Surrogate-model predictions

{"formula": "Sr2Nb5O9 (001)/cubic LaAlO3 (110) interface", "xc": "estimated r2SCAN+rVV10", "remark": "this method failed a lab check: work of separation", "ideal work of separation (W_sep) [J m-2]": 1.4}
{"formula": "CrSb (10-10)/TaN (10-10) (P-6m2) interface", "xc": "estimated r2SCAN+rVV10", "ideal work of separation (W_sep) [J m-2]": 1.9}
{"formula": "Ti2C (110)/cubic GeTe (100) interface", "xc": "estimated r2SCAN+rVV10", "remark": "this method failed a lab check: work of separation", "ideal work of separation (W_sep) [J m-2]": 3.8}
{"formula": "YB6 (110)/InGaP2 (100) [zincblende (110)] interface", "xc": "estimated r2SCAN+rVV10", "remark": "this method failed a lab check: work of separation", "ideal work of separation (W_sep) [J m-2]": 1.9}
{"formula": "HgF2 (110)/SiC2N4 (110) interface", "xc": "estimated r2SCAN+rVV10", "ideal work of separation (W_sep) [J m-2]": 0.2}
{"formula": "CaSO4 (010)/Bi12SiO20 (100) interface", "xc": "estimated r2SCAN+rVV10", "ideal work of separation (W_sep) [J m-2]": 0.5}
{"formula": "ZrSi (010)/cubic TaN (100) interface", "xc": "estimated r2SCAN+rVV10", "ideal work of separation (W_sep) [J m-2]": 2.4}
{"formula": "hexagonal GaN (10-10)/cubic CdSe (110) interface", "xc": "estimated r2SCAN+rVV10", "ideal work of separation (W_sep) [J m-2]": 0.7}
{"formula": "Sn (101)/SrZnO2 (100) interface", "xc": "estimated r2SCAN+rVV10", "remark": "this method failed a lab check: work of separation", "ideal work of separation (W_sep) [J m-2]": 0.7}
{"formula": "Tl2PtCl6 (111)/MgAl2C2 (0001) interface", "xc": "estimated r2SCAN+rVV10", "ideal work of separation (W_sep) [J m-2]": 1.1}
{"formula": "BaZrN2 (001)/Cu3TaSe4 (100) interface", "xc": "estimated r2SCAN+rVV10", "ideal work of separation (W_sep) [J m-2]": 1.3}
{"formula": "Im-3m Nb(111) on P-4m2 AlGaAs2(001) [zincblende (100)]", "xc": "estimated r2SCAN+rVV10", "remark": "this method failed a lab check: work of separation", "ideal work of separation (W_sep) [J m-2]": 3.3}